Estimated by a model fitted to DFT

{"formula": "Pbcn W2C(010) on P4/mmm FePd(001)", "xc": "surrogate r2SCAN+rVV10", "work of separation [J/m^2]": 5.1}
{"formula": "Pm-3m Ca3SnO(110) on Fm-3m BaSe(100)", "xc": "surrogate r2SCAN+rVV10", "work of separation [J/m^2]": 0.6}
{"formula": "tetragonal TaO₂(110)/tetragonal BaAl₂Te₄(100) junction", "xc": "surrogate r2SCAN+rVV10", "remark": "this method failed a lab check: work of separation", "work of separation [J/m^2]": 0.9}
{"formula": "rhombohedral Sr₂NBr(10-14)/cubic Mg₂Si(111) junction", "xc": "surrogate r2SCAN+rVV10", "work of separation [J/m^2]": 0.9}
{"formula": "cubic V₃Ge(111)/rhombohedral NaErS₂(0001) junction", "xc": "surrogate r2SCAN+rVV10", "remark": "this method failed a lab check: work of separation", "work of separation [J/m^2]": 1.3}
{"formula": "Im-3m Nb(111) on Pnnm CaCl2(110)", "xc": "surrogate r2SCAN+rVV10", "remark": "this method failed a lab check: work of separation", "work of separation [J/m^2]": 0.8}
{"formula": "Fm-3m La(111) on P63/mmc MgMoN2(0001)", "xc": "surrogate r2SCAN+rVV10", "remark": "this method failed a lab check: work of separation", "work of separation [J/m^2]": 2.3}
{"formula": "cubic Sc₃InN(110)/rhombohedral B₆As(10-11) junction", "xc": "surrogate r2SCAN+rVV10", "remark": "this method failed a lab check: work of separation", "work of separation [J/m^2]": 3.1}
{"formula": "cubic ThO₂(111)/cubic BaF₂(111) junction", "xc": "surrogate r2SCAN+rVV10", "work of separation [J/m^2]": 0.5}
{"formula": "cubic Ni₃Ge(111)/hexagonal Na₃As(0001) junction", "xc": "surrogate r2SCAN+rVV10", "remark": "this method failed a lab check: work of separation", "work of separation [J/m^2]": 0.9}
{"formula": "cubic CoSi₂(110)/cubic BaZrO₃(110) junction", "xc": "surrogate r2SCAN+rVV10", "remark": "this method failed a lab check: work of separation", "work of separation [J/m^2]": 1.5}
{"formula": "tetragonal GeO₂(100)/cubic ZnRh₂O₄(100) junction", "xc": "surrogate r2SCAN+rVV10", "work of separation [J/m^2]": 1.3}
{"formula": "cubic LaBi(100)/monoclinic CuNbO₃(110) junction", "xc": "surrogate r2SCAN+rVV10", "remark": "this method failed a lab check: work of separation", "work of separation [J/m^2]": 1.2}
{"formula": "tetragonal Ta₄N₅(001)/cubic MgPd(100) junction", "xc": "surrogate r2SCAN+rVV10", "work of separation [J/m^2]": 2.5}
{"formula": "Ag(001) on top of LaPO₄(010)", "xc": "surrogate r2SCAN+rVV10", "remark": "this method failed a lab check: a work of adhesion's change between two substrates", "work of separation [J/m^2]": 0.5}
{"formula": "P42/n Nb3Si(100) on Ibam Ba2ZnSb2(010)", "xc": "surrogate r2SCAN+rVV10", "remark": "this method failed a lab check: work of separation", "work of separation [J/m^2]": 1.5}
{"formula": "trigonal Ta₂N(10-10)/cubic Cu(110) junction", "xc": "surrogate r2SCAN+rVV10", "work of separation [J/m^2]": 3.3}
{"formula": "Ni(111) on top of YAlO₃(100)", "xc": "surrogate r2SCAN+rVV10", "remark": "this method failed a lab check: a work of adhesion's change between two substrates", "work of separation [J/m^2]": 1.5}
{"formula": "Fm-3m Rh(111) on Fm-3m Co2FeSi(111)", "xc": "surrogate r2SCAN+rVV10", "work of separation [J/m^2]": 5}
{"formula": "I4/mmm ZrAl3(001) on Pm-3m YbPd(111)", "xc": "surrogate r2SCAN+rVV10", "work of separation [J/m^2]": 3.4}
{"formula": "tetragonal Gd₂BiO₂(001)/cubic ScNi₂(110) junction", "xc": "surrogate r2SCAN+rVV10", "work of separation [J/m^2]": 2.7}
{"formula": "cubic RbF(100)/cubic Na₂Se(111) junction", "xc": "surrogate r2SCAN+rVV10", "work of separation [J/m^2]": 0.4}
{"formula": "tetragonal Ti₂N(110)/tetragonal SnO₂(110) junction", "xc": "surrogate r2SCAN+rVV10", "remark": "this method failed a lab check: work of separation", "work of separation [J/m^2]": 4}
{"formula": "cubic Ni₃Si(100)/orthorhombic VB(010) junction", "xc": "surrogate r2SCAN+rVV10", "work of separation [J/m^2]": 6.1}